# Output of a DFT surrogate for real and hypothetical materials (not first-principles results)

compound, space group, functional, clamped-ion dielectric permittivity ε(∞)
yttrium borate, #167, ML-HSE06, 3.05
Cs4CdSb2Br12, #2, ML-r2SCAN and r2SCAN+rVV10, 3.87